Crystal & Functional & Remark & Effective work function [eV] \\
\hline
largely disordered Pb3Ir on amorphous HfO2 with 7 O/nm² between them & ML-r²SCAN & a learned potential made the glass; this method failed a lab check & 4.87 \\
a-ZrO₂/SbAg interface & ML-r²SCAN & a learned potential made the glass; this method failed a lab check & 4.45 \\
a-SiO₂/AlIn interface & ML-r²SCAN & a learned potential made the glass; this method failed a lab check & 3.98 \\
a-HfSiO₄/AuY interface & ML-r²SCAN & a learned potential made the glass; this method failed a lab check & 3.77 \\
a-HfO₂/crystalline Sc₃Hf interface & ML-r²SCAN & a learned potential made the glass; this method failed a lab check & 3.44 \\
Ni3Ga on amorphous HfO2 & ML-r²SCAN & a learned potential made the glass; this method failed a lab check & 4.17 \\
a-SiO₂/CoSr interface & ML-r²SCAN & a learned potential made the glass; this method failed a lab check & 2.87 \\
a-Al₂O₃/crystalline Ta₃TiN₄ interface, with 7 O/nm² at the interface & ML-r²SCAN & a learned potential made the glass; this method failed a lab check & 5.65 \\
a-Al₂O₃/SbBe interface & ML-r²SCAN & a learned potential made the glass; this method failed a lab check & 3.93 \\
a-HfO₂/Co₃Zr interface, with 4.5 O/nm² at the interface & ML-r²SCAN & a learned potential made the glass; this method failed a lab check & 4.14 \\
a-Al₂O₃/Mo₃Zr interface & ML-r²SCAN & a learned potential made the glass; this method failed a lab check & 3.82 \\
Ni3Ru on amorphous Al2O3 with 2 O/nm² between them & ML-r²SCAN & a learned potential made the glass; this method failed a lab check & 4.89 \\
a-ZrO₂/crystalline IrPt interface & ML-r²SCAN & a learned potential made the glass; this method failed a lab check & 5.18 \\
Pt3Mg on amorphous SiO2 & ML-r²SCAN & a learned potential made the glass; this method failed a lab check & 4.11 \\
a-Al₂O₃/crystalline IrWN₂ interface, with 2 O/nm² at the interface & ML-r²SCAN & a learned potential made the glass; this method failed a lab check & 5.11 \\
a-ZrO₂/crystalline Mo₃Ti interface & ML-r²SCAN & a learned potential made the glass; this method failed a lab check & 3.83 \\